Machine-learning estimates, not calculations

1. monoclinic HfO2 (space group P21/c), Ba on Hf's site next to interstitial O: surrogate HSE06 (remark: shallow levels aren't counted) (0/-2) level measured from the valence band maximum 1.88 eV
2. cubic BN, Li_B-Cr_i complex: ML-predicted HSE06 (remark: shallow levels aren't counted) +1/0 thermodynamic level (from VBM) 1.03 eV